Answer: the room-temperature ML-estimated coefficient of thermal conductivity of RbLaTi2O6 is 0.0153 W/(cm K).